# Surrogate-model predictions for real and hypothetical materials

| Compound | Space group | Theory | Estimated band-gap energy [eV] |
|---|---|---|---|
| La2NiO3(O2) | Cc | ML-hybrid DFT (HSE06) | 1.79 |
| Cu2ZnTiTeS3 | Cm | ML-hybrid DFT (HSE06) | 1.40 |
| C14H12N2O3 | Cc | ML-GW (G0W0@HSE06) | 4.62 |
| Se8H8ClBrO | Cc | ML-hybrid DFT (HSE06) | 2.76 |